Machine-learning estimates for materials that may not exist.

With ML-r2SCAN+rVV10, we obtain for VOI2Br [C2/m] a formation enthalpy of -1.10 eV per atom.